These calculated values have been blurred a little, so none is exact

monoclinic HfO2, substitutional scandium on the hafnium sublattice next to silicon at a hafnium site; approximate HSE06 (remark: the host may rearrange around Sc_Hf–Si_Hf(+1)); E(+2/+1) − E_VBM 0.69 eV
HfZrO4 in Pc, Ti on Hf's site next to interstitial H, an ordered alloy; approximate HSE06; position of the 0/-2 level above the VBM 3.81 eV